Q: What does ML-r2SCAN+rVV10 with HSE06 band edges give for an Ag(111) [Fm-3m]/GaF3(01-12) [R-3c] stack (remark: this method failed a lab check)?
A: The Schottky barrier to the conduction band is 0.46 eV.

Q: What does ML-r2SCAN+rVV10 with HSE06 band edges give for an Al(100) [Fm-3m]/SiS2(100) [Ibam] stack (remark: this method failed a lab check)?
A: The Schottky barrier to the conduction band is 1.07 eV.

Q: What does ML-r2SCAN+rVV10 with HSE06 band edges give for a LaGa2(10-11) [P6/mmm]/AgScO2(01-12) [R-3m] stack (remark: this method failed a lab check)?
A: The Schottky barrier to the conduction band is 0.91 eV.

Q: What does ML-r2SCAN+rVV10 with HSE06 band edges give for a Ta(100) [Im-3m]/ZnS(110) [F-43m] stack (remark: this method failed a lab check)?
A: The Schottky barrier to the conduction band is 1.15 eV.

Task: estimate the ML-r2SCAN+rVV10 with HSE06 band edges result for a Ti2AlN(0001) [P63/mmc]/ZrSe3(001) [P21/m] stack (remark: this method failed a lab check).
Answer: Schottky barrier to the conduction band -0.11 eV

Q: What does ML-r2SCAN+rVV10 with HSE06 band edges give for an YbIn(110) [Pm-3m]/Y3Al5O12(110) [Ia-3d] stack (remark: this method failed a lab check)?
A: The Schottky barrier to the conduction band is 1.40 eV.

Task: estimate the ML-r2SCAN+rVV10 with HSE06 band edges result for an Al(100) [Fm-3m]/Y2GeO5(10-1) [C2/c] stack (remark: this method failed a lab check).
Answer: Schottky barrier to the conduction band 1.18 eV

Q: What does ML-r2SCAN+rVV10 with HSE06 band edges give for a MoC(10-10) [P-6m2]/Ga2O3(0001) [R-3c] stack (remark: this method failed a lab check)?
A: The Schottky barrier to the conduction band is 2.53 eV.